Estimated by a model fitted to DFT

| Compound | Space group | Case | Method | Remark | Result |
|---|---|---|---|---|---|
| GaP | - | Ti-on-Ga substitution paired with an In-on-Ga substitution | ML-estimated HSE06 | shallow levels aren't counted | (1+/0) defect level above the top of the valence band 1 eV |
| argutite (GeO2) | - | interstitial Ni atom paired with a Nb-on-Ge substitution | estimated HSE06 | shallow levels aren't counted | (3+/2+) defect level above the top of the valence band 1.48 eV |
| theta-Al2O3 | C2/m | interstitial K next to interstitial Ni | surrogate HSE06 | shallow levels aren't counted | (1+/1−) defect level above the top of the valence band 6.17 eV |
| cubic Y2O3 | Ia-3 | Sb on Y's site next to Zr on Y's site | ML-predicted HSE06 | shallow levels aren't counted | (1−/2−) defect level above the top of the valence band 5.24 eV |
| h-BN | - | Ta-on-B substitution paired with a Si-on-B substitution | ML-HSE06 | shallow levels aren't counted | (1−/2−) defect level above the top of the valence band 5.53 eV |
| cubic CeO2 | - | Si-on-O substitution paired with a C-on-Ce substitution | surrogate HSE06 | shallow levels aren't counted | (4+/2+) defect level above the top of the valence band 2.14 eV |
| wurtzite GaN | P63mc | O on N's site next to interstitial C | ML-estimated HSE06 | shallow levels aren't counted | (3+/2+) defect level above the top of the valence band 0.36 eV |
| monoclinic HfO2 | P21/c | Li on Hf's site next to Si on Hf's site | ML-HSE06 | shallow levels aren't counted | (1−/3−) defect level above the top of the valence band 1.87 eV |
| AlN | - | Sn-on-Al substitution paired with a Mo-on-Al substitution | surrogate HSE06 | shallow levels aren't counted | (1+/0) defect level above the top of the valence band 4 eV |
| anatase TiO2 | I41/amd, no. 141 | Lu-on-Ti substitution paired with a Ga-on-Ti substitution | surrogate HSE06 | shallow levels aren't counted | (0/1−) defect level above the top of the valence band 1.15 eV |
| Si | - | interstitial vanadium atom paired with an interstitial Mn atom | ML-predicted HSE06 | shallow levels aren't counted | (1+/0) defect level above the top of the valence band 0.79 eV |
| 4H-SiC | P63mc, no. 186 | Pd-on-C substitution paired with a B-on-Si substitution | surrogate HSE06 | shallow levels aren't counted | (3+/2+) defect level above the top of the valence band 0.05 eV |
| monoclinic ordered Hf0.5Zr0.5O2 | Pc, no. 7 | Si-on-Hf substitution paired with a Mg-on-Zr substitution, alloy with ordered site occupancy | ML-HSE06 | shallow levels aren't counted | (1+/0) defect level above the top of the valence band 0.87 eV |
| α-quartz SiO2 | P3221 | Ga on Si's site next to K on Si's site | estimated HSE06 | shallow levels aren't counted | (0/1−) defect level above the top of the valence band 2.31 eV |
| GaAs | - | Ti-on-Ga substitution paired with a Cl-on-As substitution | surrogate HSE06 | shallow levels aren't counted | (1+/0) defect level above the top of the valence band 1.03 eV |
| CuAu-I ordered InGaAs2 | P-4m2 | C on Ga's site next to K on In's site, an ordered alloy | ML-predicted HSE06 | shallow levels aren't counted | (1+/0) defect level above the top of the valence band 0.03 eV |
| rhombohedral LaAlO3 | R-3c | Br on O's site next to Si on Al's site | ML-estimated HSE06 | shallow levels aren't counted | (4+/2+) defect level above the top of the valence band 0.19 eV |
| Ge | - | substitutional Sn dopant paired with a substitutional O dopant | ML-estimated HSE06 | shallow levels aren't counted | (1−/2−) defect level above the top of the valence band 0.72 eV |
| monoclinic ZrO2 | P21/c, no. 14 | Zr vacancy paired with a Ca-on-Zr substitution | ML-HSE06 | shallow levels aren't counted | (2−/4−) defect level above the top of the valence band 2.21 eV |
| ZnSe | - | interstitial Be atom paired with an In-on-Zn substitution | ML-predicted HSE06 | shallow levels aren't counted | (3+/1+) defect level above the top of the valence band 1.51 eV |
| beta-Ga2O3 | - | interstitial Na atom paired with a Se-on-O substitution | ML-estimated HSE06 | shallow levels aren't counted | (5+/3+) defect level above the top of the valence band 0.43 eV |
| ZnO | - | interstitial H atom paired with an As-on-O substitution | surrogate HSE06 | shallow levels aren't counted | (1+/0) defect level above the top of the valence band 0.9 eV |
| bixbyite In2O3 | Ia-3 | Ag on In's site next to Ti on In's site | ML-estimated HSE06 | shallow levels aren't counted | (0/1−) defect level above the top of the valence band 1.12 eV |
| C | Fd-3m | Ge on C's site next to a vacancy of C | ML-estimated HSE06 | shallow levels aren't counted | (1+/0) defect level above the top of the valence band 0.3 eV |